Estimates, from a fitted model

For each compound: ML-estimated thermal conductivity κ [W/(m K)]; ML-estimated bulk modulus B [GPa]; ML-estimated shear modulus [gigapascals]; ML-estimated volume per atom [Å³]; ML-estimated highest zone-centre phonon frequency [cm⁻¹]
Bi₂Cs₃I₆Br₃ (space group P-3m1, no. 164) = 0.208, 12.3, 6.7, 44.1, 170
Yb₂Cr₃O₁₂ (ytterbium chromium oxide) = 3.03, 50, 24.5, 14.90, 985
Al₃Fe₄O₁₅Yb₃ = 5.6, 172, 80, 10.89, 785
Cs₂Na₂Y₁₀O₁₇ (cesium sodium yttrium oxide) = 1.83, 99, 52, 15.47, 656
MnS₈Mo₄ = 7.3, 89, 52, 17.29, 440
SrGeS₂ = 1.62, 42.3, 22.1, 24.9, 320
Li₈GeS₆ = 3.01, 38.9, 23.1, 17.03, 475
C₂H₆Cu (space group P4₂/mnm, no. 136) = 4.18, 18.1, 11.1, 8.41, 3143
Zn₀.₉₉Mn₀.₀₁GeAs₂ = 8.9, 70, 39.8, 22.6, 279
Nd₃ZrSb₅ (neodymium zirconium antimonide) = 8.8, 71, 39.1, 26.9, 192
samarium pyrogermanate = 2.56, 139, 57, 13.20, 862
SrNaPO₄ = 2.03, 72, 39.0, 12.79, 1092
CsCu₃S₄ (cesium copper sulfide) = 0.87, 43.6, 17.9, 21.4, 373
Er₃K₂Sb₃N₂O₁₈ = 1.38, 79, 36.8, 13.58, 1214
CaTi₂O₅ (calcium titanium oxide) = 3.79, 134, 69, 12.05, 855
MgHfO3 = 7.2, 172, 100, 11.13, 715
BiPrSe₂O (space group P4/nmm, no. 129) = 1.41, 63, 28.2, 24.1, 387
KSrAs (potassium strontium arsenide) = 1.54, 28.5, 14.8, 33.7, 163
YbSnSb (ytterbium tin antimonide) = 11.9, 58, 30.2, 27.0, 165
Mg₂SbH₃O₆ = 4.26, 88, 56, 8.99, 2308
Eu₃Sn₂O₇ (europium tin oxide) = 3.22, 135, 63, 14.27, 621
Be0.15Zn0.85Se = 4.66, 69, 31.3, 21.8, 463
Ba3GaSb3 = 0.86, 30.6, 18.3, 37.5, 184
CGe = 536, 198, 164, 11.92, 772
Mn₃As₂Te₆ = 1.41, 28.2, 15.0, 27.3, 228
YbSbSe4 = 1.06, 42.0, 15.8, 26.3, 228
La₂FeBi intermetallic = 1.54, 48.1, 19.4, 29.1, 172
AsBiSe3 = 0.62, 37.9, 17.4, 26.1, 236
Nd₀.₁La₀.₉CoO₂.₉₉₂ (neodymium lanthanum cobalt oxide) = 4.03, 152, 76, 11.24, 679
Sn₀.₃Ca₀.₇Se (tin calcium selenide) (space group Fm-3m, no. 225) = 1.33, 48.4, 29.6, 26.7, 197
Ca₂.₉₁₈Sr₀.₀₄Mn₀.₀₀₃Fe₀.₀₉₉Al₁.₉₄Si₃O₁₂ = 7.1, 168, 108, 10.43, 990
Sb₃Li₄ = 3.32, 29.0, 18.3, 21.6, 322